amorphous As9Se77S14 was studied in ML-r2SCAN with HSE06's shift (remark: a learned potential made the glass; this method failed a lab check), where its estimated optical band gap (Tauc) equals 1.54 eV.
Within ML-r2SCAN+rVV10 with HSE06 band edges, the AgBr(111)/BaMg2Sb2(0001) interface is found to have a valence band offset ΔEv (positive if lower in BaMg2Sb2) of -1.20 eV.
Within ML-HSE06 with spin–orbit coupling, the GeSn (Sn fraction 0.0625)/InGaAs (In fraction 0.375) heterojunction, strained to GaSb (001) (remark: this method failed a lab check) is found to have a conduction band offset ΔEc (positive if lower in Ge0.9375Sn0.0625) of 0.06 eV.
Within ML-r2SCAN+rVV10, a CaMg2As2(0001)/NaLuS2(0001) stack (remark: this method failed a lab check) is found to have a W_sep of 0.64 J m-2.